{"compound": "CaZn₇(O₂)₈", "space_group": "#193", "system": "temperature: 300 K", "method": "ML-r²SCAN", "isotopically pure lattice thermal conductivity [W/(m K)]": 5.3}
{"compound": "Na2LiIrO4", "space_group": "P2/m", "system": "at 300 K", "method": "ML-r²SCAN", "isotopically pure lattice thermal conductivity [W/(m K)]": 7.4}
{"compound": "In₂Ga₃P₃S₃", "space_group": "#25", "system": "temperature: 300 K", "method": "ML-r²SCAN", "isotopically pure lattice thermal conductivity [W/(m K)]": 7.6}
{"compound": "Sr₅V₃O₁₂I", "space_group": "#57", "system": "temperature: 300 K", "method": "ML-r²SCAN", "isotopically pure lattice thermal conductivity [W/(m K)]": 1.02}